## silver pyrotungstate (P-1), H in an interstitial position
ML-DD-RSH-CAM results
remark: further charges may be stable
acceptor ionization energy (0/−): 3.54 eV